Surrogate-model predictions

ML-estimated r2SCAN+rVV10 gives P4/mbm Mo3B2(100) on I4/mcm Cr5B3(112) an ideal work of separation (W$_{sep}$) of 5.63 J/m².
ML-estimated r2SCAN+rVV10 predicts that the orthorhombic Si$_{2}$N$_{2}$O (110)/cubic Sc$_{4}$C$_{3}$ (100) interface has an ideal work of separation (W$_{sep}$) of 3.02 J/m².